Output of a DFT surrogate for materials that may not exist.

Crystal  Symmetry  Theory  Bulk modulus K [GPa]
Th₄Hf₂N₃Cl₆  P3̄m1, no. 164  ML-r2SCAN meta-GGA  35.7
lanthanum yttrium bismuth arsenide (LaYBiAs)  R3m, no. 160  ML-r2SCAN+rVV10  65
ordered Ti₀.₅Zr₁.₅SnC  P3m1, no. 156  ML-r2SCAN meta-GGA  138
Sc9Al3N2  P-3m1  ML-r2SCAN meta-GGA  93